Compound, Symmetry, Theory, Result
Na4LiTa2Cu3Se9, #111, ML-r2SCAN, effective mass of electrons 1.7 m₀
Pb4InTe5, #139, ML-r²SCAN+rVV10, shear modulus 22 GPa